# Output of a DFT surrogate for materials that may not exist (not simulated directly)

- Au7HgIn8Te16 (space group I-4, #82): ML-HSEsol estimated bandgap energy 0.00 eV